Machine-learning estimates, not calculations

Formula	Symmetry	System	Method	Remark	Result
α-Al2O3	R-3c	P on O's site next to interstitial O	ML-predicted HSE06	-	binding energy (positive if they attract) (P_O(-1) + O_i(0) → P_O–O_i(-1)) 1.81 eV
polar orthorhombic HfO2	-	Lu on Hf's site next to interstitial O	ML-predicted HSE06	shallow levels aren't counted	+1/-1 thermodynamic level (from VBM) 1.16 eV
Si (silicon)	-	N interstitial defect adjacent to substitutional vanadium	surrogate HSE06	shallow levels aren't counted	transition level above valence band (+1/0) 0.05 eV
wurtzite AlN	P63mc	Fe on Al's site next to Mn on Al's site	ML-predicted HSE06	shallow levels aren't counted	transition level for -1/-2 relative to the VBM 4.06 eV
CdTe	F-43m	vanadium migration by the interstitial mechanism, zinc-blende, charge +2	ML-estimated r2SCAN	-	migration barrier 1.03 eV
bulk 2H-MoS2	-	O_S-F_i complex	surrogate HSE06	-	binding energy in the neutral charge state 0.34 eV
4H-SiC	-	nearest-neighbor pair of phosphorus on the silicon site and chlorine in place of one silicon atom	ML-estimated HSE06	-	binding energy evaluated at the conduction band's bottom 1.35 eV
zinc-blende GaAs	-	Na at an interstitial site in the first coordination shell of a single Te atom replacing As	ML-predicted HSE06	-	binding energy of the pair in charge state +2 -0.34 eV
wurtzite GaN	-	complex of substitutional bromine on the nitrogen sublattice and selenium substituting for nitrogen	ML-estimated HSE06	-	binding energy (attraction positive) for Br_N(+2) + Se_N(+1) → Br_N–Se_N(+3) -0.75 eV
bixbyite In2O3	Ia-3	Ti on In's site next to interstitial Be	estimated HSE06	-	binding energy (positive if they attract) (between neutral defects) -0.51 eV
zircon, ZrSiO4	-	Nb_Zr substitution beside a Mg_Zr substitution	estimated HSE06	-	fixed-charge binding energy for Mg_Zr(-2) + Nb_Zr(+1) → Mg_Zr–Nb_Zr(-1) 0.72 eV
quartz-type GeO2	-	Mg at a site normally held by Ge directly beside Ca occupying one Ge site	ML-HSE06	-	energy gain upon Ca_Ge(-1) + Mg_Ge(-1) → Ca_Ge–Mg_Ge(-2) 1.39 eV